Properties predicted by machine learning for known or invented materials.

compound	space group	theory	root-mean-square Fermi velocity [×10⁵ m/s]
Ti₂Nb₃Al₄	C2/m, no. 12	ML-r²SCAN	3.13